Rough figures, taken from calculations and perturbed at random

approximate HSE06 gives Si on the Hf sublattice and Al on the Hf sublattice on neighbouring sites in polar orthorhombic HfO2 (remark: the host may rearrange around Al_Hf–Si_Hf(+2); the host may rearrange around Al_Hf(+1)) a binding energy (positive if they attract) (Al_Hf(+1) + Si_Hf(+1) → Al_Hf–Si_Hf(+2)) of 0.4 eV. approximate HSE06 predicts that In on Ga's site next to Li on Ga's site in β-Ga2O3 (C2/m) has a fixed-charge binding energy (q = -1) of 0.17 eV. approximate HSE06 gives As on Si's site next to interstitial Ni in diamond cubic Si (remark: As_Si–Ni_i(0) is lower with its parts further apart) a charge-neutral pair binding energy of 0.32 eV. approximate HSE06 predicts that the 1NN complex of Zr substituting for Al with one C atom in place of a host Al atom in alpha-Al2O3 (R-3c) (remark: C_Al–Zr_Al(-4) has rearranged away from the named sites; the host may rearrange around C_Al–Zr_Al(-4); the host may rearrange around C_Al(-3)) has a charge-conserving binding energy for C_Al(-3) + Zr_Al(-1) → C_Al–Zr_Al(-4) of 4.46 eV. approximate HSE06 predicts that a complex of Ga substituting for Zn and N at an O site in InGaZnO4 (P2/m) (an ordered alloy) has a binding energy of the complex formed via Ga_Zn(+1) + N_O(-1) → Ga_Zn–N_O(0) of 0.43 eV. approximate HSE06 predicts that C on the Ga sublattice paired with substitutional Li on the Ga site at nearest-neighbour distance in wurtzite GaN has a binding energy (positive if they attract) (Fermi level at the conduction band's bottom) of 1.79 eV. approximate HSE06 gives a silicon atom occupying a carbon site beside arsenic on the carbon site in C (Fd-3m) a binding energy of the neutral pair of -1.7 eV. approximate HSE06 gives one P atom in place of a host C atom and S at a site normally held by C side by side in 4H-SiC an energy lowering upon pairing, P_C(+1) + S_C(+2) → P_C–S_C(+3) of -0.98 eV.